Estimates, from a fitted model

For each compound: ML-estimated elastic constant C44 [GPa]; ML-estimated atomic volume Ω [Å³ per atom]; ML-estimated Debye temperature [K]; ML-estimated isotropic shear modulus [gigapascals]; ML-estimated highest phonon frequency [cm⁻¹]
ZnTlCl3: 8.8 26.8 154 9.0 290
Co2Ga4Tb: 65 15.71 372 62 290
Tb3Ni3Sb4Os2: 56 19.34 268 54 220
Ti0.17V0.83: 43.7 14.43 364 40.6 290
SrSiSb2O8: 47.2 13.49 411 49.9 980
Ti0.7391Hf0.0229B2: 210 8.53 1111 228 940
Mg0.97Mn0.03O2H2: 22.2 8.18 572 36.7 4000
Na3Bi0.95Sb0.05: 9.6 30.7 201 11.9 180
PbMg0.4Ta0.6O3: 79 13.20 333 65 830
HoP2Rh2S (I4/mmm, tetragonal): 70 16.08 359 73 450
NiBP2: 103 12.10 570 94 700
Cu3In4: 30.0 18.68 233 28.9 190
PtMgLi2: 43.5 14.78 275 26.7 420
Hf0.9Zr0.1: 53 22.4 231 52 140
Sc2ZnO4: 86 11.83 600 78 660
CdCu2: 52 14.36 257 32.7 220
VAlCu2: 111 13.08 364 58 310
Li3Sr8P3F10: 37.7 18.46 375 37.5 420
Cr2GeO4: 58 11.15 496 70 720
LiNaSi2SO8: 32.7 11.82 533 32.6 1300
SiAg: 40.5 17.46 306 37.9 370
Fe2Cd: 56 14.58 311 47.4 260
Ca0.6Sr0.4H2O2: 12.2 11.26 372 20.3 4000
Cu2SeBr6: 7.8 27.7 146 8.1 250